Learned estimates of DFT results for materials that may not exist (not first-principles results)

ML-r2SCAN predicts that ZrTaAl2Ni2 in Fmm2 has an interband ε2 at 1.25 eV of 30.
ML-r2SCAN predicts that Sr2Au5Ge2 in C2/m has an interband ε2 at 1.25 eV of 26.
ML-r2SCAN predicts that TmMg9Ag3 in C2/m has an interband ε2 at 1.25 eV of 23.
ML-r2SCAN gives PaMn2P4Ru7 in P-3 an interband ε2 at 1.25 eV of 34.
ML-r2SCAN gives ScPd4Zn5 in P4/mmm an interband ε2 at 1.25 eV of 25.
ML-r2SCAN predicts that Sc2NiB3 in P63/mmc has an interband ε2 at 1.25 eV of 22.
ML-r2SCAN gives Y3Pd2Sb3 in Cmcm an interband ε2 at 1.25 eV of 18.
ML-r2SCAN predicts that Mg2Co3Ir4 in C2/m has an interband ε2 at 1.25 eV of 45.